Surrogate-model predictions

formula & functional & work of separation [J/m²] \\
\hline
cubic ZrB12(100)/body-centered cubic Nb(100) interface & ML-r²SCAN+rVV10 & 5.21 \\